Estimated by a model fitted to DFT

ZB GaAs, Na at an interstitial site in the first coordination shell of an extra Mn atom between lattice sites
functional: ML-predicted HSE06
binding energy of the complex formed via Mn_i(+1) + Na_i(+1) → Mn_i–Na_i(+2): -0.07 eV

sapphire (Al2O3), nearest-neighbor pair of a hydrogen atom at an interstitial site and selenium substituting for oxygen
functional: surrogate HSE06
binding energy of the +1 complex: 0.54 eV

α-quartz SiO2, Cu on Si's site next to a vacancy of O
functional: ML-predicted HSE06
complex binding energy for total charge -3: 1.34 eV

monoclinic HfO2, Na interstitial beside a N atom occupying an O site
functional: surrogate HSE06
energy released by the reaction N_O(+2) + Na_i(+1) → N_O–Na_i(+3): -0.39 eV

wurtzite GaN in P63mc, Mn on Ga's site next to Y on Ga's site
functional: estimated HSE06
binding energy at E_F = mid-gap: 0.24 eV